According to ML-r2SCAN meta-GGA, Nb-doped Ti at 750 K has a ΔG_seg at grain boundaries of -0.3 eV.
At the ML-r2SCAN with HSE06 band edges level, NbCr2 on top of GaP(100) (remark: this method failed a lab check) shows a Schottky barrier to the conduction band of 1.1 eV.
At the ML model of a dielectric-dependent hybrid+SOC level, the β-Al1.25In0.25Ga0.5O3/β-AlInxGa1−xO3 (x = 0.25) heterojunction, coherently strained to (−201)-oriented β-Ga2O3 (remark: this method failed a lab check) shows an E_v(first layer) - E_v(second layer) of -0.1 eV.
According to ML-r2SCAN+rVV10, Li3BrCl2 (P-3m1, trigonal) has an estimated electronic band gap of 6.2 eV.